Properties predicted by machine learning for known or invented materials.

1. ordered Ca4Si0.75Ge0.25Br4 in C2, monoclinic, germanium self-interstitial: ML-HSE06 hybrid DFT (remark: further charges may be stable) ε(+/0) − Ev 0.63 eV
2. Pnma TiB(101) on F-43m CdTe(110): ML-r2SCAN+rVV10 (remark: this method failed a lab check) work of separation per unit area 1.96 J/m²
3. MgAg on Si(111), with segregated Mg: ML-r2SCAN with HSE06 band edges (remark: this method failed a lab check) electron Schottky barrier 0.56 eV
4. NaCuZrS3 in Cmcm, Nb on Zr's site, in the growth that favours it most: ML-r2SCAN with HSE06 band edges (remark: further charges may be stable) midgap formation energy 0.67 eV
5. GST(0001) [P-3m1]/copper indium sulfide (110) [I-42d]: ML-r2SCAN+rVV10 with HSE06 band edges valence-band offset (Ge2Sb2Te5 minus CuInS2) 0.46 eV
6. C4H10O6Zn in C2/c, (130) surface, from the bulk band edges: ML-r2SCAN meta-GGA valence band maximum below the vacuum level 6.88 eV
7. Si2O3Cl2 in C2, monoclinic: ML-r2SCAN+rVV10 me* 0.53 m_e
8. ordered Sc2Se2.5S0.5 in C2/m, monoclinic, (1 0 0) face: ML-r2SCAN+rVV10 E_surf 0.52 J/m²
9. Ir3Rh/zirconia interface: ML-r2SCAN meta-GGA (remark: a learned potential made the glass; this method failed a lab check) metal gate effective work function 4.81 eV
10. Al11Ga4 in P-1, triclinic, (0 1 2) face: ML-r2SCAN meta-GGA E_surf 0.76 J/m²
11. brucite-type CdO2H2: ML-r2SCAN+rVV10 E_f -1.18 eV atom⁻¹
12. Pa5CoSb3 in P63/mcm, (11-22) surface: ML-r2SCAN+rVV10 electron work function 3.60 eV
13. ordered In0.5Al0.5TmO3 in C2/c, monoclinic, (1 1 -2) face, from the bulk band edges: ML-HSE06 hybrid DFT (remark: 4f levels left out) valence band maximum below the vacuum level 7.52 eV
14. CdAs in Pbca, orthorhombic, tellurium substituting for arsenic, in the growth that favours it most: ML-r2SCAN with HSE06 band edges (remark: further charges may be stable) midgap formation energy 0.81 eV
15. MgRuTaO6 in P42nm: ML-HSE06 hybrid DFT optical permittivity ε_opt 6.00
16. Ti3Cu2O8 in P6_3mc, hexagonal: ML-r2SCAN meta-GGA r2SCAN electronic dielectric constant 6.37